Task: estimate the ML-r2SCAN shifted to the HSE06 gap result for monoclinic KAs₃O₈ (C2/m).
Answer: 589 nm refractive index 1.73